Approximate values from a learned model for materials that may not exist (not simulated directly):

crystal & space group & functional & effective mass of a hole (m*_h) [m₀] \\
\hline
LaAgAs15IO45 & P2/c & ML-DFT-r2SCAN & 6.7 \\
LaCuMgS3 & C2/c & ML-DFT-r2SCAN & 1.16 \\
Tl2ReTcS4 & P-1 & ML-r2SCAN+rVV10 & 1.21 \\
NaZnF4 & P63cm & ML-r2SCAN+U & 8.0 \\
Na4HgH2PdF12 & C2 & ML-DFT-r2SCAN & 17.6 \\
FeTaPS5 & P-1 & ML-r2SCAN+rVV10 & 4.9 \\
C14H18BrNO4S & P21 & ML-r2SCAN+rVV10 & 11.7 \\
RbCuPS4 & I4/mcm & ML-r2SCAN+rVV10 & 3.16 \\
Li3Sr2PaSe6 & P-1 & ML-DFT-r2SCAN & 1.94 \\
RbNa2LiF4 & Cmcm & ML-DFT-r2SCAN & 10.0 \\
AsVO3 & Cmcm & ML-r2SCAN+U & 2.79 \\
InAsS3 & Pnma & ML-r2SCAN+rVV10 & 1.40 \\
In3Re2OBr10 & P212121 & ML-r2SCAN+rVV10 & 5.0 \\
LiYTeSe & R3m & ML-r2SCAN+rVV10 & 0.60 \\
Tl3InAt4 & I4/mmm & ML-r2SCAN+rVV10 & 0.251 \\
Ag2Ge2O5 & Pbcn & ML-DFT-r2SCAN & 4.5 \\